compound	space group	method	formation energy from the elements [eV/atom]
Sr4Ca5La6Y5Te20	No. 164	ML-r²SCAN+rVV10	-1.81
HfMg8Sc3Mn2Zn24	No. 25	ML-r²SCAN	-0.18
agricolaite (K4UO2(CO3)3)	-	ML-r²SCAN+rVV10	-2.25
La3O4(NO3)	No. 2	ML-r²SCAN	-2.66